Machine-learning estimates, not calculations

Crystal & Method & Remark & W$_{sep}$ [J m⁻²] \\
\hline
TiN(001) on Y-ended YB2(11−21) (aluminium diboride structure) & ML-r2SCAN+rVV10 & this method has passed no lab check, and failed one on pairs that react & 1.24 \\
nickel(111) [Fm$\bar{3}$m]/niobium nitride (100) [Fm$\bar{3}$m] & ML-r2SCAN+rVV10 & - & 2.97 \\
SrZnF$_{4}$(112) [I4$_{1}$/a]/lutetium tantalate (010) [P2/c] & ML-r2SCAN+rVV10 & - & 1.52 \\
Pnma CaSnO3(100) on Fm-3m Rb2S(110) & ML-r2SCAN+rVV10 & - & 0.97 \\